Estimated by a model fitted to DFT

ML-estimated DFT-HSE06 run on rutile tin(IV) oxide in P4_2/mnm, #136, Sb_Sn-Cu_Sn pair finished: binding energy (positive if they attract) (Cu_Sn(-2) + Sb_Sn(+1) → Cu_Sn–Sb_Sn(-1)) = 1.08 eV
surrogate DFT-HSE06 run on bixbyite yttrium sesquioxide, Li_i-V_O pair (remark: shallow levels aren't counted) finished: transition level above valence band (+1/0) = 5.07 eV
surrogate DFT-r2SCAN run on bcc wolfram, migration of the N_W–V_W pair finished: migration barrier = 1.81 eV
estimated DFT-r2SCAN run on β-gallium sesquioxide, interstitial indium diffusion, singly positive finished: migration barrier = 0.97 eV
ML-estimated DFT-HSE06 run on wurtzite gallium mononitride in P6_3mc, #186, V_Ga-Mo_Ga pair finished: binding energy (positive if they attract) (Mo_Ga(+1) + v_Ga(-3) → Mo_Ga–v_Ga(-2)) = 1.98 eV
estimated DFT-HSE06 run on HfO2 in Pca21, C on O's site next to W on Hf's site finished: binding energy (positive if they attract) (C_O(-2) + W_Hf(-2) → C_O–W_Hf(-4)) = 0.16 eV
ML-DFT-HSE06 run on theta-aluminum(III) oxide, N_i-C_O pair (remark: shallow levels aren't counted) finished: transition level above valence band (+1/0) = 3.63 eV
ML-estimated DFT-HSE06 run on 4H-carborundum in P6_3mc, #186, Se_Si-Pt_Si pair finished: binding energy (positive if they attract) (between neutral defects) = 2.15 eV